Crystal & Space group & Case & Method & Remark & Result \\
\hline
Ag$_{3}$HfF$_{7}$ & #8 & Te substituting for F (Te$_{\mathrm{F}}$) & ML-r2SCAN with HSE06 band edges & further charges may be stable & (0/-1) charge transition level above the VBM 2.14 eV \\
Se$_{34}$P$_{33}$Ge$_{22}$Te$_{11}$ glass & - & - & ML-r2SCAN meta-GGA & a learned potential made the glass & DC dielectric constant 13.5 \\
ordered Ba$_{0.75}$Sr$_{0.25}$O & #65 & N substituting for O (N$_{\mathrm{O}}$) & ML-HSE06 hybrid DFT & further charges may be stable & (0/-1) charge transition level above the VBM 2.09 eV \\
TbTmNi4B4 & C2/c & - & ML-r2SCAN meta-GGA & without LO-TO splitting & highest-frequency Γ mode without LO–TO splitting 779 cm⁻¹ \\
MgIrZn2 & Cmcm & - & ML-r2SCAN meta-GGA & - & plasma energy 5.14 eV \\
Ca$_{3}$FeO$_{4}$ & #13 & - & ML-r2SCAN+U & - & bulk modulus 126 GPa \\
V2Ga5 on diamond(111) & - & - & ML-r2SCAN with HSE06 band edges & this method failed a lab check & n-type Schottky barrier 4.12 eV \\
MgAl$_{2}$O$_{4}$ & #227 & (100) facet & ML-r2SCAN+rVV10 & - & surface energy σ 1.85 J/m^2 \\
Ca$_{5}$Al$_{2}$Sn & #140 & - & ML-r2SCAN meta-GGA & - & plasma energy 2.19 eV \\
LaSc0.5Y0.5O3/Sr0.5Pb0.5HfO3 on Ba0.5Pb0.5Hf0.25Sn0.75O3(001) & - & - & an ML model of a dielectric-dependent hybrid + SOC & this method failed a lab check & CBO (Sr$_{0.5}$Pb$_{0.5}$HfO$_{3}$ relative to LaSc$_{0.5}$Y$_{0.5}$O$_{3}$) -1.50 eV \\
Na$_{2}$Ca$_{3}$PaS$_{6}$ & #12 & temperature: 300 & ML-r2SCAN+rVV10 & - & r2SCAN-BTE orientationally averaged lattice thermal conductivity at room temperature in the isotopically pure limit 4.5 W/mK \\
Eu2Ti3O8 & C2/m & (001) surface, from the bulk band edges & ML-r2SCAN+rVV10 & - & ionisation energy 2.70 eV \\